compound, symmetry, system, theory, remark, result
FeVO4, "Pc, no. 7", -, ML-DFT-r2SCAN, -, static dielectric constant 30.7
Sn(100)/BeAl2O4(101) interface, -, -, ML-r2SCAN+rVV10 with HSE06 band edges, -, electron Schottky barrier 4.57 eV
Ba6YRh(BO3)6, "R-3, no. 148", "neutral vacant Ba site, barium-rich environment", ML-DFT-r2SCAN, -, formation enthalpy 8.49 eV
Al0.75Ga0.25As0.6875Sb0.3125–Cd0.6875Mg0.3125S heterointerface grown on InP(001), -, -, ML-HSE06+SOC, this method failed a lab check, band offset VBM(first layer) − VBM(second layer) 1.75 eV
CaZrSb2, "R-3m, no. 166", -, ML-r2SCAN+rVV10, -, predicted band gap 0.00 eV
Ba2MgAl2Si3O12, "P-1, no. 2", -, ML-DFT-r2SCAN, -, effective mass of holes 7.8 m_0
SrHf0.25Ti0.75O3–Sr0.5Pb0.5Hf0.5Ti0.5O3 heterointerface grown on KTaO3(001), -, -, an ML model of a dielectric-dependent hybrid+SOC, this method failed a lab check, band offset CBM(second layer) − CBM(first layer) 0.63 eV
LiSeO4, P-1, at 300 K, ML-DFT-r2SCAN, -, lattice thermal conductivity κ_pure of isotopically pure material 1.57 W/m-K
monolayer arsenene on Ir(100), -, -, ML-r2SCAN+rVV10 with HSE06 band edges, this method failed a lab check, electron Schottky barrier 0.95 eV
Er3Si5 on 4H-SiC(000-1), -, -, ML-r2SCAN with HSE06 band edges, this method failed a lab check; 4f levels left out, electron Schottky barrier 2.02 eV
BeSi2As2, "I-4m2, no. 119", Li incorporated on the Be sublattice, "an ML model of the study of a defect (r2SCAN+rVV10, against HSE06's band edges)", further charges may be stable, defect formation energy at mid-gap under the most favorable growth conditions 0.71 eV
Y2Fe12Co9Ni6Ge10, "P321, no. 150", -, ML-DFT-r2SCAN, -, average linear thermal expansivity at T = 300 K 11.7 10⁻⁶/K
K2ZnSnSe4 (121) surface, "Pc, no. 7", -, ML-r2SCAN+rVV10, -, ionization energy 5.11 eV
LaGdCrN4, "P2_1/m, no. 11", -, ML-DFT-r2SCAN, -, effective mass of electrons 1.52 m_0
"amorphous germanium-antimony-tellurium-sulfur (7 at.% Ge, 5 at.% Sb, 7 at.% Te and 81 at.% S)", -, -, ML-DFT-HSE06, a learned potential made the glass, predicted Eg excluding tail states 2.47 eV
YCu4Zn (110) surface, "F-43m, no. 216", -, ML-DFT-r2SCAN, -, F adsorption energy (r2SCAN) -2.44 eV
Ti2BeCr4Au3, Pbam, (010) surface, ML-DFT-r2SCAN, -, vacuum work function 4.44 eV
LaGaO3, "C2/c, no. 15", "pair of Ga_La and La_Ga antisite defects, charge: 0", ML-DFT-r2SCAN, -, ΔE for site exchange of a nearby atom pair 3.64 eV
Sr2La2MgRu3O12, "P1, no. 1", -, ML-DFT-HSE06, -, predicted band gap 0.91 eV
YIn4Ru3O15, "P-4m2, no. 115", -, ML-DFT-r2SCAN, -, K0 192 GPa
Hf0.6La0.4O1.8 gate dielectric on GaN, -, -, ML-r2SCAN with hybrid band edges, a learned potential made the glass; this method failed a lab check, electron injection barrier 1.85 eV
Ta2Sn3Ir5Au6, "Pmmm, no. 47", -, ML-DFT-r2SCAN, -, Drude plasma frequency 3.54 eV
Pr5CuBi3 (21-30) surface, "P6_3/mcm, no. 193", -, ML-DFT-r2SCAN, -, vacuum work function 3.48 eV
Ca6HfMn2O10, "P2/c, no. 13", "O self-interstitial, at the chemical potential limit most favorable to the defect", ML-r2SCAN with HSE06 band edges, further charges may be stable, defect formation energy E^f for a mid-gap Fermi level 0.96 eV
RuAl2(001) deposited on La2Si2O7(001), -, -, ML-r2SCAN+rVV10 with HSE06 band edges, -, band offset VBM(film) − VBM(substrate) 4.36 eV
monolayer WS2 on As(01-12), -, -, ML-r2SCAN+rVV10 with HSE06 band edges, this method failed a lab check, electron Schottky barrier 0.65 eV
RuPS, P21/c, interstitial H, ML-r2SCAN with HSE06 band edges, further charges may be stable, trap level Et − Ev (+/0) 0.91 eV
α-CuAlCl4, -, Se incorporated on the Cl sublattice, ML-r2SCAN with HSE06 band edges, further charges may be stable, trap level Et − Ev (+/0) 0.53 eV
Al3BiO6, "R32, no. 155", -, ML-DFT-r2SCAN, -, ΔEf -2.75 eV per atom
LiPa4Ag3S12, "C2/m, no. 12", -, ML-DFT-r2SCAN, -, ε∞ (r2SCAN) 8.5
BaCu2SiPd10, "P6_3/mmc, no. 194", -, ML-DFT-r2SCAN, -, rigidity modulus 40.6 GPa
Sc2IrO6, R-3, -, ML-DFT-r2SCAN, -, K0 121 GPa